Estimates, from a fitted model

For each compound: ML-estimated E_g [eV]; ML-estimated atomic volume [Å³]; ML-estimated Debye temperature [K]; ML-estimated zero-frequency dielectric constant; ML-estimated melting temperature T_m [K]
MgCuP$_2$O$_7$: 3.38 10.79 549 7.1 1400
Ga$_{1.95}$Cu$_{0.08}$Se$_{2.92}$: 2.03 24.5 244 10.7 1300
NdFeS3: 0.72 19.64 306 22.4 1500
Nd3BaAgSe7: 1.69 26.6 216 17.1 1500
LuC$_3$S$_3$: 2.78 19.25 232 8.1 1100
Ga$_{0.23}$Al$_{0.64}$In$_{0.13}$As$_{0.3}$N$_{0.7}$: 2.12 14.14 530 11.4 1800
Rb$_5$SiP$_3$: 1.56 32.6 167 10.7 980
RbCeGeSe$_4$ (space group P2$_1$): 2.08 30.5 167 9.9 1200
AlAg$_{1.75}$Sb$_{5.75}$Se$_{10.99}$S$_{0.01}$: 1.02 26.2 169 51 810
ZnRh$_{1.96}$Ga$_{0.04}$O$_4$: 2.14 11.03 424 10.3 1900
Sr$_2$Ni$_{0.27}$Zn$_{0.73}$TeO$_6$: 4.01 12.58 387 14.3 1800
AgSmP$_2$Se$_6$: 1.81 24.8 183 12.5 1100
CuInCr$_4$Te$_8$: 0.28 26.2 195 13.6 1200
MgCu$_{1.6}$Ag$_{0.4}$SnS$_4$: 1.66 21.2 287 9.3 1200
FeH$_6$Si$_2$SeBr$_3$: 2.97 18.07 170 5.2 410
NiSc$_2$O$_4$: 3.36 11.28 555 12.9 2400